At the ML-r2SCAN level, orthorhombic Pd8Zn2As(123) surface in Immm shows a work function of 4.9 eV.